Predictions of a model fitted to DFT

Calculations on LuO₄Ta (space group Fmmm) with ML-r2SCAN (remark: without LO-TO splitting) yield a highest-frequency Γ mode without LO–TO splitting of 850 cm⁻¹.

With ML-r2SCAN, we obtain for IrRhZnZr (space group F4̄3m) (remark: without LO-TO splitting) a highest-frequency Γ mode without LO–TO splitting of 214 cm⁻¹.

Calculations on Li2Al6O9F2 (space group Cc) with ML-r2SCAN (remark: without LO-TO splitting) yield a highest-frequency Γ mode without LO–TO splitting of 892 cm⁻¹.

With ML-r2SCAN+rVV10, we obtain for F₈In₂Mg₃ (space group C2/m) (remark: without LO-TO splitting) a highest-frequency Γ mode without LO–TO splitting of 494 cm⁻¹.

With ML-r2SCAN, we obtain for Mo₆Rb₂S₂₄Sc₃Tl (space group I4mm) (remark: without LO-TO splitting) a highest-frequency Γ mode without LO–TO splitting of 536 cm⁻¹.

Calculations on Cl₆GeInRb (space group P2₁/c) with ML-r2SCAN (remark: without LO-TO splitting) yield a highest-frequency Γ mode without LO–TO splitting of 331 cm⁻¹.

With ML-r2SCAN, we obtain for AgF₆LiTc (space group P3̄1c) (remark: without LO-TO splitting) a highest-frequency Γ mode without LO–TO splitting of 603 cm⁻¹.

Calculations on Bi₄Ni₃Sr₂ (space group Pc) with ML-r2SCAN+rVV10 (remark: without LO-TO splitting) yield a highest-frequency Γ mode without LO–TO splitting of 204 cm⁻¹.

With ML-r2SCAN, we obtain for BLa₃O₁₁V₂ (space group P2₁/c) (remark: without LO-TO splitting) a highest-frequency Γ mode without LO–TO splitting of 1168 cm⁻¹.

With ML-r2SCAN, we obtain for 6H-perovskite Ba₃CaO₉Ru₂ (remark: without LO-TO splitting) a highest-frequency Γ mode without LO–TO splitting of 784 cm⁻¹.

Calculations on H₂O₄Te (space group P2₁2₁2₁) with ML-r2SCAN+rVV10 (remark: without LO-TO splitting) yield a highest-frequency Γ mode without LO–TO splitting of 3083 cm⁻¹.

With ML-r2SCAN+U, we obtain for La2CoYO6 (space group R-3) (remark: without LO-TO splitting) a highest-frequency Γ mode without LO–TO splitting of 693 cm⁻¹.

With ML-r2SCAN+U, we obtain for CoTiO3 (space group P1) (remark: without LO-TO splitting) a highest-frequency Γ mode without LO–TO splitting of 719 cm⁻¹.

With ML-r2SCAN+rVV10, we obtain for AgBaSe₃Y (space group Cmcm) (remark: without LO-TO splitting) a highest-frequency Γ mode without LO–TO splitting of 193 cm⁻¹.

Calculations on BaCuGe (space group P63/mmc) with ML-r2SCAN (remark: without LO-TO splitting) yield a highest-frequency Γ mode without LO–TO splitting of 201 cm⁻¹.

With ML-r2SCANh, we obtain for NNbO₂Sr (space group P6̄m2) (remark: without LO-TO splitting) a highest-frequency Γ mode without LO–TO splitting of 919 cm⁻¹.

With ML-r2SCAN, we obtain for C₃Y₄ (space group I4̄3d) (remark: without LO-TO splitting) a highest-frequency Γ mode without LO–TO splitting of 511 cm⁻¹.

Calculations on GdO₆TaTi (space group Pnc2) with ML-r2SCAN (remark: without LO-TO splitting) yield a highest-frequency Γ mode without LO–TO splitting of 840 cm⁻¹.

With ML-r2SCAN, we obtain for Ga₄H₃LiO₈ (space group R3m) (remark: without LO-TO splitting) a highest-frequency Γ mode without LO–TO splitting of 2935 cm⁻¹.

Calculations on Na₃O₆SbSr₂ (space group Fddd) with ML-PBE0 (remark: without LO-TO splitting) yield a highest-frequency Γ mode without LO–TO splitting of 588 cm⁻¹.

With ML-r2SCAN, we obtain for Ca20Ge3P4O36 (space group Fm-3m) (remark: without LO-TO splitting) a highest-frequency Γ mode without LO–TO splitting of 922 cm⁻¹.

With ML-r2SCAN, we obtain for Mg2Mn3O8 (space group R-3m) (remark: without LO-TO splitting) a highest-frequency Γ mode without LO–TO splitting of 686 cm⁻¹.

With ML-r2SCAN, we obtain for Fe₆Ir₈PtRh (space group Pmmn) (remark: without LO-TO splitting) a highest-frequency Γ mode without LO–TO splitting of 259 cm⁻¹.

Calculations on Ca₂GaIrSe₆ (space group C2/m) with ML-PBEsol+U (remark: without LO-TO splitting) yield a highest-frequency Γ mode without LO–TO splitting of 267 cm⁻¹.

Calculations on Al₂O₄Zn (space group C2/m) with ML-r2SCAN (remark: without LO-TO splitting) yield a highest-frequency Γ mode without LO–TO splitting of 831 cm⁻¹.

Calculations on ordered Ca₀.₂₅Sr₁.₇₅GaNbO₆ (space group P3m1) with ML-PBE0 (remark: without LO-TO splitting) yield a highest-frequency Γ mode without LO–TO splitting of 873 cm⁻¹.

Calculations on Be₂N₂O₂Zn₃ (space group R3̄m) with ML-HSE06 (remark: without LO-TO splitting) yield a highest-frequency Γ mode without LO–TO splitting of 916 cm⁻¹.

With ML-r2SCAN+U, we obtain for Mn₂Nb₂O₁₃V₃ (space group P23) (remark: without LO-TO splitting) a highest-frequency Γ mode without LO–TO splitting of 887 cm⁻¹.

With ML-PBEsol+U, we obtain for Ca2SiO4 (space group C2/m) (remark: without LO-TO splitting) a highest-frequency Γ mode without LO–TO splitting of 956 cm⁻¹.

Calculations on SnZn₂ (space group Fm3̄m) with ML-r2SCAN (remark: without LO-TO splitting) yield a highest-frequency Γ mode without LO–TO splitting of 153 cm⁻¹.

Calculations on CsNiNp₂S₄ (space group Cmcm) with ML-r2SCAN+rVV10 (remark: without LO-TO splitting) yield a highest-frequency Γ mode without LO–TO splitting of 337 cm⁻¹.

Calculations on ordered Rb₀.₇₅K₀.₂₅GaO₂ (space group P2₁/c) with ML-r2SCAN (remark: without LO-TO splitting) yield a highest-frequency Γ mode without LO–TO splitting of 789 cm⁻¹.